Learned estimates of DFT results for real and hypothetical materials:

## La2Ni3Al9 (Cmcm)
ML-r2SCAN meta-GGA results
imaginary part of the dielectric constant at a wavelength of 633 nm: 31

## Mn6GaSnP2Pt16 (Pmma)
ML-r2SCAN meta-GGA results
net magnetization: 0.10 μB/atom